{"compound": "La-doped Ta at 550 K", "method": "ML-DFT (r2SCAN)", "ΔG_seg at grain boundaries [eV]": -1.35}
{"compound": "Be-doped Ni at 550 K", "method": "ML-DFT (r2SCAN)", "ΔG_seg at grain boundaries [eV]": -0.39}
{"compound": "Cd in Ti at 550 K", "method": "ML-DFT (r2SCAN)", "ΔG_seg at grain boundaries [eV]": -0.26}
{"compound": "B-doped Ti at 750 K", "method": "ML-DFT (r2SCAN)", "ΔG_seg at grain boundaries [eV]": -0.35}
{"compound": "N-doped Al at 800 K", "method": "ML-DFT (r2SCAN)", "ΔG_seg at grain boundaries [eV]": -0.32}
{"compound": "Al-doped Mo at 700 K", "method": "ML-DFT (r2SCAN)", "ΔG_seg at grain boundaries [eV]": -0.23}
{"compound": "Sb-doped Mo at 900 K", "method": "ML-DFT (r2SCAN)", "ΔG_seg at grain boundaries [eV]": -1.08}
{"compound": "Cl solute in hcp Co at 600 K", "method": "ML-DFT (r2SCAN)", "ΔG_seg at grain boundaries [eV]": -1.11}
{"compound": "F-doped Cu at 450 K", "method": "ML-DFT (r2SCAN)", "ΔG_seg at grain boundaries [eV]": -0.99}
{"compound": "Sr-doped Co at 600 K", "method": "ML-DFT (r2SCAN)", "ΔG_seg at grain boundaries [eV]": -2.00}
{"compound": "Y-doped Co at 550 K", "method": "ML-DFT (r2SCAN)", "ΔG_seg at grain boundaries [eV]": -1.52}
{"compound": "Re-doped Cu at 700 K", "method": "ML-DFT (r2SCAN)", "ΔG_seg at grain boundaries [eV]": -0.26}
{"compound": "Mo in Ti at 500 K", "method": "ML-DFT (r2SCAN)", "ΔG_seg at grain boundaries [eV]": -0.40}
{"compound": "Cr in Ag at 600 K", "method": "ML-DFT (r2SCAN)", "ΔG_seg at grain boundaries [eV]": -0.04}
{"compound": "Si-doped Ni at 500 K", "method": "ML-DFT (r2SCAN)", "ΔG_seg at grain boundaries [eV]": -0.41}
{"compound": "Au-doped Cu at 850 K", "method": "ML-DFT (r2SCAN)", "ΔG_seg at grain boundaries [eV]": -0.32}